Al3Cu4Ge4Pt2Rh3 (space group Cm, #8) | ML-r²SCAN | K/G: 3.26
YZn2Cu4Al (space group R-3m, #166) | ML-r²SCAN | K/G: 2.47
CaSc2Mg3 (space group P4/mmm, #123) | ML-r²SCAN | K/G: 1.67
Cu2MnHfS4 (space group I-42m, #121) | ML-r²SCAN | K/G: 4.07
Tb3PrCo2Te6 (space group P1, #1) | ML-r²SCAN | K/G: 1.84
KBaGdMo3O12 (space group P-3m1, #164) | ML-r2SCAN+U | K/G: 2.45
SmCrGeO5 (space group Pbam) | ML-r2SCAN+U | K/G: 2.04
La2RuRh3Ge4 (space group P-4m2, #115) | ML-r²SCAN | K/G: 1.80